{"compound": "K₂SrNpSe₄", "space_group": "P2/m", "system": "point defect At_Se", "method": "ML-r2SCAN with HSE06 band edges", "remark": "further charges may be stable", "(1+/0) defect level above the top of the valence band [eV]": 1.61}
{"compound": "BaCa₂O₃", "space_group": "Immm", "system": "point defect V_O", "method": "ML-DD-RSH-CAM", "remark": "further charges may be stable", "(1+/0) defect level above the top of the valence band [eV]": 4.67}
{"compound": "Ca4Dy2NiAl2O11", "space_group": "Immm", "system": "interstitial O", "method": "ML-r2SCAN with HSE06 band edges", "remark": "further charges may be stable; 4f levels left out", "(1+/0) defect level above the top of the valence band [eV]": 0.36}
{"compound": "BaCa₂As₂", "space_group": "P-3m1", "system": "point defect Baᵢ", "method": "ML-r2SCAN+rVV10 with HSE06 band edges", "remark": "further charges may be stable", "(1+/0) defect level above the top of the valence band [eV]": 2.05}
{"compound": "Ca₃Zn₃Se₂O₁₂", "space_group": "Ia-3d", "system": "point defect N_O", "method": "ML-HSE06", "remark": "further charges may be stable", "(1+/0) defect level above the top of the valence band [eV]": 1.41}
{"compound": "Ca2NbN3", "space_group": "Cmc21", "system": "Nb on Ca's site", "method": "ML-DD-RSH-CAM", "remark": "further charges may be stable", "(1+/0) defect level above the top of the valence band [eV]": 3.37}
{"compound": "Y2O2Te", "space_group": "C2/c", "system": "O vacancy", "method": "ML-HSE06", "remark": "further charges may be stable", "(1+/0) defect level above the top of the valence band [eV]": 1.64}
{"compound": "Ge4Si", "space_group": "P41212", "system": "P on Ge's site", "method": "ML-HSE06", "remark": "further charges may be stable", "(1+/0) defect level above the top of the valence band [eV]": 1.03}
{"compound": "TmAl3C3", "space_group": "P63/mmc", "system": "Si on Al's site", "method": "ML-DD-RSH-CAM", "remark": "further charges may be stable; 4f levels left out", "(1+/0) defect level above the top of the valence band [eV]": 0.71}
{"compound": "Nd2Ag2O2TeSe", "space_group": "P4mm", "system": "F on O's site", "method": "ML-r2SCAN with HSE06 band edges", "remark": "further charges may be stable; 4f levels left out", "(1+/0) defect level above the top of the valence band [eV]": 1.93}
{"compound": "HgAl₄As₄S", "space_group": "P6₃22", "system": "point defect Hg_Al", "method": "ML-HSE06", "remark": "further charges may be stable", "(1+/0) defect level above the top of the valence band [eV]": 0.16}
{"compound": "BS (boron monosulfide)", "space_group": "R-3m", "system": "point defect P_S", "method": "ML-HSE06", "remark": "further charges may be stable", "(1+/0) defect level above the top of the valence band [eV]": 0.04}
{"compound": "LaSiP₃", "space_group": "P2₁/c", "system": "point defect S_P", "method": "ML-r2SCAN with HSE06 band edges", "remark": "further charges may be stable", "(1+/0) defect level above the top of the valence band [eV]": 1.24}
{"compound": "wurtzstannite copper zinc tin sulfide", "system": "point defect Sr_Cu", "method": "ML-HSE06", "remark": "further charges may be stable", "(1+/0) defect level above the top of the valence band [eV]": 1.20}
{"compound": "CaTaSbO₆", "space_group": "P-31c", "system": "point defect W_Ta", "method": "ML-r2SCAN with HSE06 band edges", "remark": "further charges may be stable", "(1+/0) defect level above the top of the valence band [eV]": 3.59}
{"compound": "Sr4LaO(ScO3)3", "space_group": "Cm", "system": "Cl on O's site", "method": "ML-r2SCAN with HSE06 band edges", "remark": "further charges may be stable", "(1+/0) defect level above the top of the valence band [eV]": 4.53}